Machine-learning estimates, not calculations

{"formula": "ceria (CeO2)", "sg": "Fm-3m, #225", "case": "Sr substituting for Ce adjacent to Se substituting for O (Sr_Ce–Se_O)", "xc": "estimated HSE06", "remark": "shallow levels aren't counted", "trap depth E_c − E_t (0/2−) [eV]": 1.75}
{"formula": "zinc-blende InP", "sg": "F-43m, #216", "case": "Mn in an interstitial position adjacent to S substituting for P (Mn_i–S_P)", "xc": "estimated HSE06", "remark": "shallow levels aren't counted", "trap depth E_c − E_t (2+/1+) [eV]": 0.74}
{"formula": "θ-Al2O3", "sg": "C2/m", "case": "Nb on Al's site next to interstitial F", "xc": "ML-HSE06", "remark": "shallow levels aren't counted", "trap depth E_c − E_t (1+/0) [eV]": 2.82}
{"formula": "MgO", "sg": "Fm-3m, #225", "case": "Fe in an interstitial position adjacent to Al substituting for Mg (Fe_i–Al_Mg)", "xc": "ML-predicted HSE06", "remark": "shallow levels aren't counted", "trap depth E_c − E_t (0/1−) [eV]": 0.03}
{"formula": "h-BN", "case": "F in an interstitial position adjacent to In substituting for B (F_i–In_B)", "xc": "surrogate HSE06", "remark": "shallow levels aren't counted", "trap depth E_c − E_t (1+/0) [eV]": 4.59}
{"formula": "4H-SiC", "sg": "P63mc, #186", "case": "F substituting for C adjacent to Cu substituting for Si (F_C–Cu_Si)", "xc": "estimated HSE06", "remark": "shallow levels aren't counted", "trap depth E_c − E_t (2+/1+) [eV]": 2.81}
{"formula": "wurtzite AlN", "sg": "P63mc", "case": "Sn on Al's site next to interstitial Cr", "xc": "surrogate HSE06", "remark": "shallow levels aren't counted", "trap depth E_c − E_t (0/1−) [eV]": 1.12}
{"formula": "hexagonal GeO2", "case": "Ta substituting for Ge adjacent to S substituting for O (Ta_Ge–S_O)", "xc": "ML-HSE06", "remark": "shallow levels aren't counted", "trap depth E_c − E_t (1+/0) [eV]": 0.77}
{"formula": "wurtzite ZnO", "case": "C in an interstitial position adjacent to Lu substituting for Zn (C_i–Lu_Zn)", "xc": "ML-predicted HSE06", "remark": "shallow levels aren't counted", "trap depth E_c − E_t (2+/1+) [eV]": 1.39}
{"formula": "zinc-blende ZnSe", "sg": "F-43m", "case": "Si on Zn's site next to Sn on Zn's site", "xc": "ML-HSE06", "remark": "shallow levels aren't counted", "trap depth E_c − E_t (4+/2+) [eV]": 1.64}
{"formula": "cubic CaF2", "case": "Ca-site vacancy adjacent to Al substituting for Ca (V_Ca–Al_Ca)", "xc": "ML-HSE06", "remark": "shallow levels aren't counted", "trap depth E_c − E_t (0/1−) [eV]": 7.89}
{"formula": "anatase TiO2", "sg": "I41/amd", "case": "Ga on O's site next to Ge on Ti's site", "xc": "surrogate HSE06", "remark": "shallow levels aren't counted", "trap depth E_c − E_t (3+/0) [eV]": 0.79}
{"formula": "low quartz (SiO2)", "case": "Cd substituting for Si adjacent to Al substituting for Si (Cd_Si–Al_Si)", "xc": "estimated HSE06", "remark": "shallow levels aren't counted", "trap depth E_c − E_t (1+/0) [eV]": 7.2}